| compound | functional | remark | result |
|---|---|---|---|
| InP0.625Sb0.375/InAs on InSb(110) | ML-HSE06 + spin-orbit coupling | this method failed a lab check | ΔEv (InP0.625Sb0.375 relative to InAs) 0.1 eV |
| Hg0.125Cd0.875Te/Hg0.1875Mg0.8125Te on MgTe(001) | ML-HSE06 + spin-orbit coupling | this method failed a lab check | ΔEv (Hg0.125Cd0.875Te relative to Hg0.1875Mg0.8125Te) 0.5 eV |
| InAs–HgMgSe (Hg content 31.25%) heterointerface on a (001) Zn0.375Cd0.625Se substrate | ML-HSE06 + spin-orbit coupling | this method failed a lab check | ΔEv (InAs relative to Hg0.3125Mg0.6875Se) 1.1 eV |
| InAs–In0.0625Al0.75Ga0.1875As0.125Sb0.875 heterointerface on a (110) InP substrate | ML-HSE06 + spin-orbit coupling | this method failed a lab check | ΔEv (InAs relative to In0.0625Al0.75Ga0.1875As0.125Sb0.875) -0.3 eV |